Properties predicted by machine learning for known or invented materials (not simulated directly)

When amorphous Zr72Hf28 oxynitride with 19% N is calculated with ML-r2SCAN+rVV10 (remark: a learned potential made the glass), the modulus of elasticity in tension is 149 GPa.
When a fcc Ag(111)/rhombohedral SrNiF6(11-20) Schottky contact is calculated with ML-r2SCAN+rVV10 with HSE06 band edges (remark: this method failed a lab check), the barrier height ΦBn is 0.6 eV.
When amorphous SiYAlOx (Si:Y:Al = 56:36:8) is calculated with an ML model of a learned potential, the density ρ is 3.4 g/cm^3.
We ran ML-r2SCAN on Ag18Ba2Sn12Sr (P-4m2, no. 115) and found that its heat of formation is -0.2 eV per atom.
We ran ML-r2SCAN on Co solute in Mo at 500 K and found that its Gibbs free energy of grain boundary segregation is -1.1 eV.
We ran ML-r2SCAN with HSE06 band edges on Ni3Sn4/ZnS(001) (remark: this method failed a lab check) and found that its barrier height ΦBn is 1.5 eV.
When amorphous silicon tin zirconium oxide (Si0.38Sn0.36Zr0.26O2) is calculated with ML-r2SCAN+rVV10 (remark: a learned potential made the glass), the density ρ is 4.5 g/cm^3.
We ran ML-HSE06+SOC on an In0.5625Al0.4375As0.875Sb0.125/GaSb0.875P0.125 heterostructure (substrate: GaSb(110)) (remark: this method failed a lab check) and found that its electron barrier from In0.5625Al0.4375As0.875Sb0.125 into GaP0.125Sb0.875 is 0.3 eV.
We ran ML-r2SCAN on a learned potential's paths on Cu migration by the vacancy mechanism in Pd2CuZn2Al (P4/mmm) (path: the easiest) and found that its migration barrier Em is 1.0 eV.
When Mn3Ni2Rh (P-3m1, no. 164) is calculated with ML-r2SCAN, the predicted energy gap is 0.0 eV.
When Al on B's site in Ba2Ca(BO3)2 (C2/m) is calculated with ML-r2SCAN with HSE06 band edges (remark: further charges may be stable), the acceptor ionization energy (0/−1) is 5.1 eV.
We ran ML-r2SCAN on a BiMo/amorphous SiO2 gate stack (remark: a learned potential made the glass; this method failed a lab check) and found that its effective metal work function is 4.0 eV.
We ran ML-r2SCAN on the (10-1) surface of Li2(NH3)2Te (C2/m) and found that its E_vac − E_VBM is 4.2 eV.
When a neutral calcium vacancy (V_Ca) in CaO11Ta4 (P6322, no. 182) (Ca-rich) is calculated with ML-r2SCAN, the energy of formation is 11.3 eV.
When Ba and Pd on each other's sites in BaLaPd2 (Pmn21, no. 31) (charge: 0) is calculated with ML-r2SCAN, the total energy change on exchanging the positions of two nearby atoms is 2.9 eV.
We ran ML-r2SCAN on Al8HgN12Sn6W (P-1, no. 2) and found that its predicted energy gap is 0.0 eV.